Estimated by a model fitted to DFT

crystal	symmetry	case	functional	complex binding energy (Mg_Cu^• + Nb_Cu^• -> (Mg_Cu–Nb_Cu)^••, positive if bound) [eV]
Cu2O	Pn-3m	complex of a Nb-for-Cu substitution and a Mg-for-Cu substitution	ML-HSE06	-0.15